Surrogate-model predictions for real and hypothetical materials (not calculations)

With ML-r2SCAN, we obtain for YTaPd2Sn2 [Pmn21] (at 300 K) a lattice thermal conductivity at a grain size of 100 nm of 3.8 W/m·K.

With ML-r2SCAN+rVV10 shifted to the HSE06 gap, we obtain for AcMgGeAt [R-3m] a Δn at 589 nm of 0.4.

With ML-r2SCAN, we obtain for HfSc4In2Ge3 [C2/c] a Debye temperature from the mean phonon frequency of 302 K.

Calculations on the (0 0 1) surface of Cs5Te2I [I4/mcm] with ML-r2SCAN+rVV10 yield an estimated surface band gap of 1.9 eV.

Calculations on Mg8AgSe2 [Cm] with ML-r2SCAN yield a Fermi velocity v_F (rms) of 6.8 ×10⁵ m/s.

With ML-r2SCAN, we obtain for Sc4HfN5 [C2/m] a Young's modulus of elasticity of 430 GPa.

Calculations on Ba2LuInO5 [Cmc2_1] with ML-r2SCAN yield a maximum shear piezoelectric response d_shear of 11 pC/N.

With ML-r2SCAN, we obtain for BaCa2Ni [R-3m] a reflectance at 550 nm of 57 %.

With ML-r2SCAN+U shifted to the HSE06 gap, we obtain for Ba4CoTiO8 [Cmmm] an estimated absorption threshold measured from the band-gap energy of 0.12 eV.

Calculations on Zr3Mn3WS4O9 [P-1] (evaluated at temperature T = 300 K) with ML-r2SCAN+rVV10 yield a lattice thermal diffusivity α_L of 1.4 mm²/s.

Calculations on Ba3SrY2 [P4/mmm] with ML-r2SCAN yield a product of resistivity and electron mean free path along the most favourable axis of 37 ×10⁻¹⁶ Ω m².

With ML-r2SCAN+rVV10 shifted to the HSE06 gap, we obtain for Cs2Ce2CdTe6 [C2/m] a direct-transition absorption onset at α = 1 × 10⁴ cm⁻¹ of 1.5 eV.

With ML-r2SCAN+U, we obtain for Hg2Ag2SF6 [Fd-3m] a DOS effective mass m*_DOS (holes) of 9 m₀.

With ML-r2SCAN, we obtain for YTiAlZn4In5Ag10 [Cmm2] an elastic modulus c33 of 121 GPa.

With ML-r2SCAN, we obtain for CaP2As4 [Pbcm] a Fröhlich polaron coupling constant for holes of 0.4.

Calculations on Rb3NpF8 [I4/mmm] with ML-r2SCAN shifted to the HSE06 gap yield an optical absorption coefficient for vertical transitions at a wavelength of 589 nm of 0 per μm.